Estimates, from a fitted model

Columns: ML-estimated melting point T_m [K]; ML-estimated thermal expansion coefficient [10⁻⁶ K⁻¹]; ML-estimated Debye characteristic temperature [kelvins]; ML-estimated thermal conductivity k [W/mK]
CaGa2I8: 591 24.7 115 0.56
Na12Ge4S13: 991 24.1 280 1.5
Nb3CuAs2: 1758 9.5 370 7.1
YRu: 1854 10.3 284 69
SbIO: 747 22.7 157 1.5
Fe₇B₃: 1728 9.9 585 24
GaO: 1619 7.7 375 20
YDyK₃Br₉: 953 30.7 148 0.54
TmGaSn (P-62m): 1303 15.6 247 17
Ag₂CeCsS₃: 1289 16.7 187 0.64
La3Sb4 (Cmcm): 1697 13.6 222 3.5
Na3HfF7: 1053 25.4 345 1.5
CsAsO₃: 887 27.4 203 1.7
Nb₂Gd: 1742 7.5 198 13
V₂SeB: 1998 9.9 534 24
CdLi₂SiSe₄: 1121 10.9 235 1.7
NiCa₂: 868 22.1 244 28
ErNbO4: 2079 8.5 432 2.9
MoSr₃O₆: 2267 11.6 401 1.9
FeNiSb: 1253 13.0 320 20
Ce26In9Ru8: 1098 13.0 168 1.0
Ta5Ge3: 2445 8.5 346 10
CuMg: 1020 23.8 341 200
HgAl₄Sb₄Se: 1151 5.3 244 3.1
OF: 105 40.8 160 2.3
InCl₃: 681 29.6 166 1.7
GaMg₃: 820 23.8 339 54
ReHO₄: 507 35.6 215 2.6
SnLu: 1777 13.3 228 24
BiCs₂: 835 35.4 99.7 0.56
Ti₁₃Co₄Ce₃: 1261 10.2 280 3.4
Rh₈Fe: 1930 9.1 446 67